Machine-learning estimates, not calculations

compound	method	remark	interface separation energy [J m-2]
tetragonal Sr₄As₂O (001) with a CaFe2O4-type SrY₂O₄ (001) overlayer	ML-estimated r2SCAN+rVV10	-	0.8
Pm-3n W(110) on Pm-3m TmTl(110)	ML-estimated r2SCAN+rVV10	-	3.3
NaCl-type LiI (110) with a cubic ScAl₃ (110) overlayer	ML-estimated r2SCAN+rVV10	this method failed a lab check: work of separation	0.8
Pnma CaSnO3(001) on P63mc GaN(11-20)	ML-estimated r2SCAN+rVV10	-	1.6
hexagonal YSF (10-10) with a tetragonal CuAu (110) overlayer	ML-estimated r2SCAN+rVV10	this method failed a lab check: work of separation	0.7
C2/m Ni3Sn4(100) on P42/nmc ZrO2(001)	ML-estimated r2SCAN+rVV10	this method failed a lab check: work of separation	1.1
rhombohedral B₁₃C₂ (0001) with a cubic ScPt₃ (111) overlayer	ML-estimated r2SCAN+rVV10	-	4.8
orthorhombic Bi₂GeO₅ (100) with a defect chalcopyrite ZnAl₂Se₄ (100) overlayer	ML-estimated r2SCAN+rVV10	-	1